Calculated results with some random noise added

monoclinic HfO2, Ti on the Hf sublattice next to one In atom in place of a host Hf atom by approximate HSE06 → thermodynamic charge transition level (0/-1) from the valence band 0.55 eV